Li4Ni3SnO8 (C2/m, no. 12)
functional: ML-r2SCAN+U
logarithmic derivative of the magnetic moment with respect to volume: 0.4

Y2Mn3Co (C2/m)
functional: ML-r²SCAN
logarithmic derivative of the magnetic moment with respect to volume: 0.8

Ta2Mn2CoB24Pd (I4/mmm, no. 139)
functional: ML-r²SCAN
logarithmic derivative of the magnetic moment with respect to volume: 2.8

ZrCr2Al (Cmcm, no. 63)
functional: ML-r²SCAN
logarithmic derivative of the magnetic moment with respect to volume: 1.1

Sr2FeB2 (P4/mbm)
functional: ML-r²SCAN
logarithmic derivative of the magnetic moment with respect to volume: 0.7

DyCo12Zn6 (R-3m, no. 166)
functional: ML-r²SCAN
remark: 4f moments left out
logarithmic derivative of the magnetic moment with respect to volume: 0.7

Ni2ScTaO6 (R3, no. 146)
functional: ML-r2SCAN+U
logarithmic derivative of the magnetic moment with respect to volume: 0.1

Ga3CoAs3Ir (P-3m1, no. 164)
functional: ML-r²SCAN
logarithmic derivative of the magnetic moment with respect to volume: 3.9